Rough figures, taken from calculations and perturbed at random

At the approximate HSE06 level, strontium in place of one hafnium atom next to yttrium replacing a hafnium atom in polar orthorhombic HfO2 (remark: the host may rearrange around Sr_Hf–Y_Hf(+1); the host may rearrange around Sr_Hf(+1)) shows a fixed-charge binding energy for Sr_Hf(+1) + Y_Hf(0) → Sr_Hf–Y_Hf(+1) of 0.64 eV. According to approximate HSE06, the Sc_Si-Si_C pair in 4H-SiC [P63mc] (remark: Sc_Si–Si_C(+4) may not be converged) has a binding energy of the complex formed via Sc_Si(0) + Si_C(+1) + 3 h⁺ → Sc_Si–Si_C(+4) of 3.74 eV.